Values estimated by a neural network for known or invented materials

With ML-HSE06 with spin–orbit coupling, we obtain for the AlGaN (Al content 93.75%)/InAlN (In content 25%) heterojunction on a (0001) GaN substrate (remark: this method failed a lab check) a conduction band offset of In0.25Al0.75N with respect to Al0.9375Ga0.0625N of -1.2 eV.
With ML-DFT (r2SCAN), we obtain for IrTc on an amorphous ZrO2 substrate (remark: a learned potential made the glass) an unrelaxed work of adhesion of 2.5 J/m^2.
With ML-DFT (r2SCAN), we obtain for triclinic Li2ZrCu2Se4 (P-1, no. 2) an incompressibility of 44 GPa.
Calculations on the (101) surface of Ca3Sc2O6 (I4/mmm) with ML-DFT (r2SCAN) yield a surface energy σ of 0.9 J/m^2.